Estimates from a network trained on simulations (not calculations).

crystal	space group	method	result
Ba2BiInO6	P-3m1	ML-r²SCAN	clamped-ion dielectric permittivity ε(∞) 5.0
monoclinic Cs2SiSe2S	C2/m	ML-HSE06	clamped-ion dielectric permittivity ε(∞) 3.5
Ba2AlNbO6	Fm-3m	ML-r²SCAN	clamped-ion dielectric permittivity ε(∞) 4.6
BiSbTeSe2	R3m	ML-r²SCAN	ε_∞ (r2SCAN) 21
monoclinic ScBe2SnSb3Rh2O12	Cm	ML-HSE06	clamped-ion dielectric permittivity ε(∞) 5.2
triclinic Mg4HfTi3Pd4O20	P-1	ML-PBE0	clamped-ion dielectric permittivity ε(∞) 5.2
monoclinic Zr5WO13	C2	ML-HSE06	clamped-ion dielectric permittivity ε(∞) 4.7
monoclinic FrGaHP3O10	C2	ML-HSE06	clamped-ion dielectric permittivity ε(∞) 2.5
hexagonal MgMoN2	P63/mmc	ML-r²SCAN	clamped-ion dielectric permittivity ε(∞) 11
monoclinic Ta2O5	Cc	ML-r2SCAN+U	clamped-ion dielectric permittivity ε(∞) 4.9
hexagonal Ca6GaN5	P63/mcm	ML-HSE06	clamped-ion dielectric permittivity ε(∞) 4.8
ZrIrSb	F-43m	ML-HSE06	clamped-ion dielectric permittivity ε(∞) 14
orthorhombic Li2MgScCl7	Imm2	ML-r²SCAN	clamped-ion dielectric permittivity ε(∞) 2.9
trigonal Ra5Ta4O15	P-3m1	ML-r²SCAN	ε_∞ (r2SCAN) 4.4
monoclinic Sm2CuTiO6	P21/c	ML-HSE06	clamped-ion dielectric permittivity ε(∞) 4.8
monoclinic CuMnGaSe3	Cm	ML-r2SCAN and r2SCAN+rVV10	clamped-ion dielectric permittivity ε(∞) 7.9
orthorhombic C11H18F3NO3	Imm2	ML-HSE06	clamped-ion dielectric permittivity ε(∞) 2.2
CeMnO3	P63cm	ML-r2SCAN+U and HSE06	clamped-ion dielectric permittivity ε(∞) 5.4
trigonal PbGe5O12	P-31m	ML-HSE06	clamped-ion dielectric permittivity ε(∞) 4.3
tetragonal FrAgCl2	P4/nmm	ML-r2SCAN and r2SCAN+rVV10	clamped-ion dielectric permittivity ε(∞) 3.1
tetragonal Ti2Ni2InSb	I-42d	ML-r²SCAN	clamped-ion dielectric permittivity ε(∞) 23
cubic CaAgTiNbO6	F-43m	ML-HSE06	clamped-ion dielectric permittivity ε(∞) 5.5
monoclinic ScNbO4	P2/c	ML-HSE06	clamped-ion dielectric permittivity ε(∞) 4.6
trigonal Mg8Zn4As6O27	P312	ML-HSE06	clamped-ion dielectric permittivity ε(∞) 3.1